None of the values below was calculated or measured; each is a machine-learned estimate of what the named method would yield. Some random noise has been added.

The entry for Sb substituting for Si at the interface of Cr (bcc) on Si(111) (remark: an idealized interface) records the ML-estimated r2SCAN segregation energy (energy change on moving the dopant from inside the semiconductor to its most stable interface site) as about -1.00 eV.
With the ML-estimated r2SCAN functional, the segregation energy (final minus initial energy as the dopant leaves the semiconductor interior for the best interface site) for Be at a site normally held by Si where LaZn4 meets Si(001) (remark: an idealized interface) works out to -1.9 eV.
[ML-estimated r2SCAN] The interfacial dopant segregation energy for the ScB2/Si(001) heterointerface hosting one Cu atom in an interstitial position (remark: an idealized interface) is -1.56 eV.
System: the CaSi/Ge(001) heterointerface hosting Cr at an interstitial site (remark: an idealized interface); functional: ML-estimated r2SCAN; interfacial dopant segregation energy: -1.4 eV.
Question: For one Se atom in place of a host Si atom at the TaRh3/SiGe(001) interface (remark: an idealized interface), what is the interface segregation energy (referenced to the dopant inside the semiconductor, negative if the best interface site attracts it) in ML-estimated r2SCAN? Answer: -1.1 eV.
In this work, the minimum segregation energy (interface minus semiconductor interior, at the most favourable site) for an interstitial Mo atom at the buried interface of Nb3Ga2-covered Si(110) (remark: an idealized interface) at the ML-estimated r2SCAN level is about -3.27 eV.
Our ML-estimated r2SCAN estimate of the best-site segregation energy for a single Ti interstitial at the interface of Si(111) with an overlayer of Y5Ge3 (remark: an idealized interface) is about -1.2 eV.
[ML-estimated r2SCAN] The segregation energy (final minus initial energy as the dopant leaves the semiconductor interior for the best interface site) for an interface between Pt (fcc) and Si(111) containing interstitial C (remark: an idealized interface) is about -3.1 eV.
In the ML-estimated r2SCAN description of the Ti_i defect at the Y/Si(111) interface (remark: an idealized interface), the energy of segregation (dopant at the optimal interface site minus dopant in the semiconductor) is -0.49 eV.
In the ML-estimated r2SCAN description of S on the Ge sublattice at the buried interface of CoSi (FeSi type)-covered Ge(111) (remark: an idealized interface), the best-site segregation energy (interface minus semiconductor interior) is -1.78 eV.
Going by ML-estimated r2SCAN, the bulk-to-interface segregation energy for amorphous Zr0.9Y0.1O1.95 on Si(001) with one Ge atom in place of a host Si atom at the interface (remark: an idealized interface; a learned potential made the glass) should be about -0.2 eV.
For the segregation energy (energy change on moving the dopant from inside the semiconductor to its most stable interface site) of substitutional Mg on the Si site at the junction of amorphous In0.8Nb0.2O1.7 and Si(001) (remark: an idealized interface; a learned potential made the glass), ML-estimated r2SCAN yields about -0.6 eV.
Modelling substitutional Al on the Si site at the junction of RhSi and Si(110) (remark: an idealized interface) with ML-estimated r2SCAN, one finds that the segregation energy (final minus initial energy as the dopant leaves the semiconductor interior for the best interface site) is about -1.2 eV.
For the bulk-to-interface transfer energy (dopant energy at the best interface site minus that in the semiconductor) of the As-on-Si substitution at an interface site in the Cr (bcc)/SiGe(001) stack (remark: an idealized interface), ML-estimated r2SCAN yields about -1.26 eV.
For an interstitial S atom at the interface between Pt2Si (ThH2 type) and SiGe(110) (remark: an idealized interface), the ML-estimated r2SCAN segregation energy per dopant atom is about -1.3 eV.
Modelling the Co_i defect located at the Si(111)/Sc5Si3 (Mn5Si3 type) boundary (remark: an idealized interface) with ML-estimated r2SCAN, one finds that the segregation energy (minimum dopant energy over interface sites minus its energy within the semiconductor) is -2.70 eV.
According to ML-estimated r2SCAN, the interfacial segregation energy for an interface between TiB2 (AlB2 type) and Si(111) containing Sb on the Si sublattice (remark: an idealized interface) equals about -1.08 eV.
